ML-r²SCAN+rVV10 gives D03 triiron aluminide (100) deposited on monoclinic CaGa4O7(110) (remark: this method failed a lab check) a work of separation of 2.19 J/m². ML-r²SCAN+rVV10 predicts that orthorhombic bismuth indate (010) deposited on rhombohedral KNdTe2(10-14) (remark: this method failed a lab check) has a work of separation of 0.90 J/m². ML-r²SCAN+rVV10 gives tetragonal InGaSb2(100) [zincblende (110)] deposited on sulvanite-type copper vanadium selenide (110) (remark: this method failed a lab check) a work of separation of 0.67 J/m². ML-r²SCAN+rVV10 gives Fm-3m Pt(111) on Fm-3m TaN(100) (remark: this method failed a lab check) a work of separation of 4.04 J/m². ML-r²SCAN+rVV10 predicts that orthorhombic nickel monosilicide (001) deposited on hexagonal aluminum nitride (10-10) (remark: this method failed a lab check) has a work of separation of 2.51 J/m². ML-r²SCAN+rVV10 gives cubic cadmium telluride (110) deposited on monoclinic niobium diarsenide (001) (remark: this method failed a lab check) a work of separation of 1.35 J/m². ML-r²SCAN+rVV10 gives I-42d AgAlTe2(110) on Fm-3m Al(110) (remark: this method failed a lab check) a work of separation of 1.01 J/m². ML-r²SCAN+rVV10 gives cubic V3Sb(110) deposited on tetragonal zirconium silicon sulfide (001) (remark: this method failed a lab check) a work of separation of 3.01 J/m². ML-r²SCAN+rVV10 predicts that cubic YAG(110) deposited on cubic boron phosphide (100) (remark: this method failed a lab check) has a work of separation of 2.03 J/m². ML-r²SCAN+rVV10 gives R-3 BiI3(0001) on P-3m1 BaMg2P2(0001) (remark: this method failed a lab check) a work of separation of 0.31 J/m². ML-r²SCAN+rVV10 gives tetragonal pentamolybdenum trisilicide (100) deposited on hexagonal cadmium sulfide (0001)A (remark: this method failed a lab check) a work of separation of 2.15 J/m². ML-r²SCAN+rVV10 predicts that trigonal beryllium fluoride (10-10) deposited on hexagonal aluminum nitride (0001)A (remark: this method failed a lab check) has a work of separation of 2.71 J/m².